Estimates from a network trained on simulations (not simulated directly).

Co1 Ni2 Zn8 [I-4]
functional: ML-r²SCAN
interband ε2 (1 eV): 40

Pd2 Ru1 W1 [Pnma]
functional: ML-r²SCAN
interband ε2 (1 eV): 55

Al4 Ir4 Li1 Lu1 Y4 [Pm]
functional: ML-r²SCAN
interband ε2 (1 eV): 33

Ga2 La1 Ni4 Zn1 [R-3m]
functional: ML-r²SCAN
interband ε2 (1 eV): 39

La7 Pt16 Sc1 Sn16 [Pbam]
functional: ML-r²SCAN
interband ε2 (1 eV): 27

Ge2 Ni1 Y1 Zr1 [P4/nmm]
functional: ML-r²SCAN
interband ε2 (1 eV): 25

Sr2YPd4Ga3 [P4mm]
functional: ML-r²SCAN
interband ε2 (1 eV): 33

HfPtZnCu [Amm2]
functional: ML-r²SCAN
interband ε2 (1 eV): 32

Mn1 Pd1 S4 [P2/m]
functional: ML-r2SCAN+rVV10
interband ε2 (1 eV): 14

Cu2 Pt1 Zr2 [P4/mbm]
functional: ML-r²SCAN
interband ε2 (1 eV): 30

Hf3 Ti1 [P4/mmm]
functional: ML-r²SCAN
interband ε2 (1 eV): 36

Ir2 La2 Mg3 [C2/m]
functional: ML-r²SCAN
interband ε2 (1 eV): 35

Mg2Tl3Ag6Sn [Cm]
functional: ML-r²SCAN
interband ε2 (1 eV): 46

Ba23 Ga4 In30 Pt1 Zn3 [P-4m2]
functional: ML-r²SCAN
interband ε2 (1 eV): 31

Hf1 Ni4 Ta1 [Imma]
functional: ML-r²SCAN
interband ε2 (1 eV): 21

Ba2PdSn6 [Amm2]
functional: ML-r²SCAN
interband ε2 (1 eV): 27